Machine-learning estimates, not calculations

When F_O-Ti_Ga in InGaZnO4 (IGZO) (P2/m, No. 10) (ordered arrangement of the alloy atoms) is calculated with ML-predicted HSE, the binding energy for (F_O-Ti_Ga)[2+] formed from F_O[1+] + Ti_Ga[1+] (energy released on pairing) is -0.38 eV. We ran ML-estimated r²SCAN on Ca_i diffusion in bulk 2H-tungsten diselenide (charge state +2) and found that its migration barrier is 1.48 eV. We ran ML-r²SCAN on Ga-vacancy-assisted migration of Ga-site Cu in zinc-blende gallium antimonide (charge state -1) and found that its migration barrier is 1.58 eV. We ran ML-estimated HSE on Cl on Te's site next to Na on Zn's site in ZnTe (F-43m) and found that its binding energy for (Cl_Te-Na_Zn)[2−] formed from Cl_Te[1−] + Na_Zn[1−] (energy released on pairing) is 0.39 eV. We ran ML-HSE on Mg_Ga-Mn_i in ZB gallium(III) arsenide and found that its binding energy for (Mg_Ga-Mn_i)[0] formed from Mg_Ga[1−] + Mn_i[1+] (energy released on pairing) is 0.57 eV. We ran surrogate r²SCAN on Cl migration by the vacancy mechanism in BN (P63/mmc) (hexagonal, on N's site, paired with a vacancy of N, charge +3) and found that its migration barrier is 4.17 eV. We ran ML-estimated HSE on interstitial Cu next to interstitial Mn in monoclinic HfO2 (P21/c) and found that its binding energy for (Cu_i-Mn_i)[3+] formed from Cu_i[1+] + Mn_i[2+] (energy released on pairing) is -0.03 eV. When Cd_i diffusion in diamond-cubic silicon (charge state +2) is calculated with ML-estimated r²SCAN, the migration barrier is 0.58 eV. We ran surrogate HSE on N_i-Na_i in 4H-silicon carbide and found that its binding energy for neutral defects (energy released on pairing) is 2.45 eV. When Mn_Ga-V_In in CuAu-type InGaAs2 (ordered arrangement of the alloy atoms) is calculated with ML-HSE, the binding energy for neutral defects (energy released on pairing) is 0.32 eV. When Hf_La-P_La in hexagonal lanthanum(III) oxide is calculated with ML-predicted HSE (remark: shallow levels aren't counted), the trap level Et − Ev (2−/1−) is 4.66 eV. We ran ML-HSE on Cu_i-Mn_i in alpha-aluminium oxide and found that its binding energy for EF at the CBM (energy released on pairing) is 0.78 eV. When Ca on Ge's site next to N on O's site in rutile GeO2 (P42/mnm) is calculated with surrogate HSE, the binding energy for EF at the CBM (energy released on pairing) is -1.46 eV. When La_Si-F_i in Si2N2O (disilicon dinitride oxide) (Cmc21, No. 36) is calculated with ML-HSE (remark: shallow levels aren't counted), the trap level Et − Ev (4−/2−) is 6.45 eV. We ran ML-HSE on Cr_i-H_i in baddeleyite (zirconium oxide) (remark: shallow levels aren't counted) and found that its trap level Et − Ev (0/1+) is 3.59 eV. We ran estimated HSE on Mg on C's site next to interstitial O in C (Fd-3m) (remark: shallow levels aren't counted) and found that its acceptor ionization energy (1−/0) is 3.16 eV. When Mg_B-Cu_i in cubic boron arsenide is calculated with ML-predicted HSE, the binding energy for (Mg_B-Cu_i)[0] formed from Mg_B[1−] + Cu_i[1+] (energy released on pairing) is 0.89 eV. When Ba_Ti-Cl_i in antiferrodistortive strontium titanium oxide is calculated with ML-predicted HSE (remark: shallow levels aren't counted), the trap level Et − Ev (1−/1+) is 1.37 eV. When O-vacancy-assisted migration of O-site Cl in bixbyite scandium(III) oxide (charge state +1) is calculated with ML-r²SCAN, the migration barrier is 3.57 eV. When Hf migration by the vacancy mechanism in Ge (Fd-3m) (diamond-cubic, on Ge's site, paired with a vacancy of Ge, charge -2) is calculated with ML-r²SCAN, the migration barrier is 1.65 eV. When Ge migration by the interstitial mechanism in ZnS (F-43m) (zinc-blende, charge +2) is calculated with surrogate r²SCAN, the migration barrier is 1.01 eV. When Se_P-C_i in zinc-blende gallium(III) phosphide is calculated with ML-predicted HSE (remark: shallow levels aren't counted), the trap level Et − Ev (1+/2+) is 0.01 eV. When B_W-Nb_W in tungstenite (tungsten disulphide) (P63/mmc, No. 194) is calculated with ML-estimated HSE, the binding energy for (B_W-Nb_W)[3−] formed from B_W[2−] + Nb_W[1−] (energy released on pairing) is -0.92 eV. When F_O-F_O in cuprite (dicopper oxide) is calculated with ML-HSE, the binding energy for (F_O-F_O)[0] formed from F_O[0] + F_O[0] (energy released on pairing) is 0.51 eV. We ran ML-HSE on N_O-Ti_Y in cubic yttrium(III) oxide (remark: shallow levels aren't counted) and found that its trap level Et − Ev (4+/5+) is 0.68 eV. When V_O-Fe_i in cassiterite (stannic oxide) is calculated with estimated HSE (remark: shallow levels aren't counted), the trap level Et − Ev (4+/5+) is 0.14 eV. We ran estimated HSE on Zn-vacancy-assisted migration of Zn-site Fe in wurtzite zinc(II) oxide (charge state -1) and found that its migration barrier is 1.19 eV. When O-vacancy-assisted migration of O-site S in wurtzite beryllia (charge state +2) is calculated with ML-predicted r²SCAN, the migration barrier is 2.78 eV. When Se migration by the interstitial mechanism in TiO2 (P42/mnm) (rutile, charge +6) is calculated with ML-predicted r²SCAN, the migration barrier is 1.14 eV. We ran ML-HSE on As_In-Hf_In in c-indium sesquioxide and found that its binding energy for neutral defects (energy released on pairing) is 0.25 eV. When Se_O-H_i in HfZrO4 (HZO) (Pc, No. 7) (ordered arrangement of the alloy atoms) is calculated with ML-predicted HSE, the binding energy for (Se_O-H_i)[3−] formed from Se_O[2−] + H_i[1−] (energy released on pairing) is 0.51 eV. We ran estimated HSE on Ga migration by the interstitial mechanism in SiO2 (P3221) (α-quartz, charge +1) and found that its migration barrier is 0.33 eV.